ML estimates for materials that may not exist

ML-r2SCAN with HSE06 band edges gives the interface between Ir2Si and ZnO(000-1) (remark: this method failed a lab check) an n-type Schottky barrier of 0.11 eV.
ML-DFT (r2SCAN) gives CrCoRhAl (space group C2) a K_0 of 183 GPa.
ML-HSE06+SOC gives the In0.1875Al0.6875Ga0.125N–AlN heterointerface on In0.0625Al0.6875Ga0.25N(0001) (remark: this method failed a lab check) a CBM of AlN relative to In0.1875Al0.6875Ga0.125N of 1.24 eV.
ML-DFT (r2SCAN) gives Mo3W2Ca3N10 (space group R3m, #160) (temperature: 300) a r2SCAN-BTE orientationally averaged lattice thermal conductivity at 300 K in the isotopically pure limit of 35 W/mK.
ML-r2SCAN with hybrid band edges predicts that the a-Ta0.7Hf0.3O2.35/GaN insulator-semiconductor interface (remark: a learned potential made the glass; this method failed a lab check) has an electron tunneling barrier of 1.42 eV.
ML-hybrid DFT (HSE06) predicts that Fe on Cu's site in Cu2GaBS4 (space group I-4) (remark: further charges may be stable) has a (+/0) CTL above the VBM of 1.34 eV.
ML-DFT (r2SCAN) gives Ca2MgSn8 (space group P4/mmm) a rigidity modulus of 14.8 GPa.
ML-r2SCAN with HSE06 band edges predicts that Si incorporated on the Ga sublattice in Ga2GeSe (space group I-42d, #122) (remark: further charges may be stable) has a (+/0) CTL above the VBM of 1.18 eV.
ML-DFT (r2SCAN) predicts that an isolated Si solute atom in fcc Pt has an impurity solution energy relative to its pure element of -1.40 eV.
ML-r2SCAN+rVV10 predicts that InMn2BO10 (space group P31m, #157) has a rigidity modulus of 19.1 GPa.
ML-DFT (r2SCAN) gives ZnYF5 (space group C2/c, #15) a m_e* of 0.60 m_0.
ML-DFT (r2SCAN) gives Si and Al on each other's sites in AlSi2P (space group R3m) (charge: 0) an energy cost of swapping two nearby atoms of 0.62 eV.
ML-HSE06, on the structure from r2SCAN gives SnGaLiSe4 (space group I-4, #82) an ion-clamped dielectric constant from the HSE06 hybrid functional of 5.84.
ML-r2SCAN+rVV10 predicts that the ordered In0.875Al0.125As(103) surface (space group P-42m, #111) (from the bulk band edges) has an IP of 5.11 eV.
ML-r2SCAN with hybrid band edges predicts that amorphous Sr0.7Sc0.3O1.15 on monolayer MoS2 (remark: a learned potential made the glass; this method failed a lab check) has an electron tunneling barrier of 3.34 eV.
ML-r2SCAN+rVV10 predicts that amorphous 60Al2O3·40SrO (remark: a learned potential made the glass) has a mass density (ρ) of 3.41 g/cm^3.